compound; space group; functional; minimum lattice thermal conductivity [W/(m·K)]
GeSb4O7; Cmcm, no. 63; ML-r²SCAN+U; 0.61